These calculated values have been blurred a little, so none is exact.

Note that the approximate r²SCAN dopant energy at the interface relative to that in bulk Si0.5Ge0.5 for interfacial Cu_i in Si0.5Ge0.5/Ge(001) (1.55×10¹⁴ per cm²) (remark: another sort of site lies lower; the alloy is an ordered stand-in) is about 0.0 eV.
Next is B replacing Ge or Si at the interface between Si0.75Ge0.25 and the Si(110) substrate (0.6×10¹⁴ per cm²) (remark: the alloy is an ordered stand-in), where approximate r²SCAN puts the dopant energy at the interface relative to that in bulk Si0.75Ge0.25 at 0.07 eV.
Within the approximate r²SCAN approximation, the dopant energy at the interface relative to that in bulk GaSb for Ge in place of Ga at the interface of InAs on GaSb(001) (1.33×10¹⁴ per cm²) takes the value -0.08 eV.
With exchange and correlation described by approximate r²SCAN, the dopant energy at the interface relative to that in bulk In0.25Ga0.75N for substitutional Se on the N site at the In0.25Ga0.75N/GaN(0001) interface (0.95×10¹⁴ per cm²) is -0.1 eV.
Note on substitutional Zn on Ge or Si sites at the Ge/Si(001) interface (1.69×10¹⁴ per cm²): ΔE_seg (bulk Ge → interface) with approximate r²SCAN is about 0.2 eV.
The dopant energy at the interface relative to that in bulk InP obtained with approximate r²SCAN for substitutional Be on the Ga or In site at the In0.5Ga0.5As/InP(001) heterointerface (0.72×10¹⁴ per cm²) is about -0.24 eV.
The dopant energy at the interface relative to that in bulk Al0.25Ga0.75N that approximate HSE assigns to H as an interstitial at the interface of Al0.25Ga0.75N on GaN(0001) (2.85×10¹⁴ per cm²) is about -0.02 eV.
Checked the approximate r²SCAN ΔE_seg (bulk Ge → interface) for substitutional Be on Ge or Si sites at the Ge/Si(001) interface (0.84×10¹⁴ per cm²) and got 0.27 eV.
The table lists the approximate HSE ΔE_seg (bulk Ge → interface) for GaAs on Ge(001) with Te incorporated on Ge sites at the interface (1.55×10¹⁴ per cm²) as -0.27 eV.
The approximate r²SCAN functional places the dopant energy at the interface relative to that in bulk GaAs for substitutional P on the As site at the AlAs/GaAs(001) interface (0.78×10¹⁴ per cm²) at -0.06 eV.
